Estimated by a model fitted to DFT

| crystal | theory | remark | result |
|---|---|---|---|
| cubic Ir<sub>3</sub>Ge<sub>7</sub>(100)/tetragonal CoGa<sub>3</sub>(001) | ML-estimated r2SCAN+rVV10 | - | work of interfacial separation 2.62 J/m^2 |
| hexagonal Sm(0001)/hexagonal MnTe(0001) | ML-estimated r2SCAN+rVV10 | this method failed a lab check: work of separation | work of interfacial separation 1.38 J/m^2 |
| Im-3m Li(110) on P6/mmm TaB2(10-12) | ML-estimated r2SCAN+rVV10 | - | work of interfacial separation 2.61 J/m^2 |
| hexagonal LiPd(10-11)/NaCl-type LuN(100) | ML-estimated r2SCAN+rVV10 | this method failed a lab check: work of separation | work of interfacial separation 1.38 J/m^2 |
| C49 ZrSi<sub>2</sub>(001)/cubic Laves phase YNi<sub>2</sub>(100) | ML-estimated r2SCAN+rVV10 | - | work of interfacial separation 3.25 J/m^2 |
| P-3m1 Ti2O(0001) on P63/mmc Pt2B(0001) | ML-estimated r2SCAN+rVV10 | - | work of interfacial separation 6.01 J/m^2 |
| tetragonal BaO<sub>2</sub>(110)/cubic Si(111) | ML-estimated r2SCAN+rVV10 | - | work of interfacial separation 0.81 J/m^2 |
| α-V<sub>3</sub>S(101)/monoclinic MgV<sub>2</sub>O<sub>6</sub>(001) | ML-estimated r2SCAN+rVV10 | this method failed a lab check: work of separation | work of interfacial separation 2.3 J/m^2 |
| Pnma Ni2Si(101) on Fm-3m Pd(100) | ML-estimated r2SCAN+rVV10 | - | work of interfacial separation 4.17 J/m^2 |
| orthorhombic PdSi(101)/cubic FeNi<sub>3</sub>(111) | ML-estimated r2SCAN+rVV10 | - | work of interfacial separation 3.54 J/m^2 |
| tetragonal ZnSnAs<sub>2</sub>(110)/cubic BaSnO<sub>3</sub>(110) | ML-estimated r2SCAN+rVV10 | - | work of interfacial separation 1.29 J/m^2 |
| cubic LaPb<sub>3</sub>(110)/B2 HoRh(110) | ML-estimated r2SCAN+rVV10 | - | work of interfacial separation 2.07 J/m^2 |
| α-W(111)/orthorhombic NiGe(101) | ML-estimated r2SCAN+rVV10 | - | work of interfacial separation 3.98 J/m^2 |
| fcc Co(111)/cubic Xe(110) | ML-estimated r2SCAN+rVV10 | this method failed a lab check: work of separation | work of interfacial separation 0.28 J/m^2 |
| TiO<sub>2</sub>(001) (anatase type) covered by V(110) | ML-estimated r2SCAN+rVV10 | this method failed a lab check: a work of adhesion's change between two substrates | work of separation (WoS) 2.99 J/m^2 |
| I-42d CuAlSe2(110) on P63mc PbI2(0001) | ML-estimated r2SCAN+rVV10 | - | work of interfacial separation 0.2 J/m^2 |